ML estimates for materials that may not exist (not simulated directly).

We ran ML-HSE06 on amorphous Ge21Sb10Ga13Te56 (remark: a learned potential made the glass) and found that its predicted E_g (without band tails) is 1.36 eV.
When amorphous La43Si36Os14Ta7 oxide is calculated with ML-HSE06 (remark: a learned potential made the glass), the predicted energy gap including band tails is 4.58 eV.
We ran ML-r²SCAN+D3 on amorphous Ge27As13Al7Se37Te16 (remark: a learned potential made the glass) and found that its predicted E_g (without band tails) is 1.38 eV.
When amorphous Ga72La28 oxide is calculated with ML-r2SCAN (remark: a learned potential made the glass), the predicted energy gap including band tails is 3.55 eV.
We ran ML-r2SCAN on a-(Y₀.₄₁Al₀.₃₈Sc₀.₂₁)₂O₃ (remark: a learned potential made the glass) and found that its predicted energy gap including band tails is 4.19 eV.
When a-Si-Al-Ti-O (cation ratio Si:Al:Ti = 57:30:13) is calculated with ML-r2SCAN (remark: a learned potential made the glass), the predicted energy gap including band tails is 3.13 eV.
When amorphous As7Si4Se89 is calculated with ML-HSE06 (remark: a learned potential made the glass), the predicted E_g (without band tails) is 2.25 eV.
We ran ML-r2SCAN on amorphous Ti44Si41Al15 oxide (remark: a learned potential made the glass) and found that its predicted energy gap including band tails is 3.03 eV.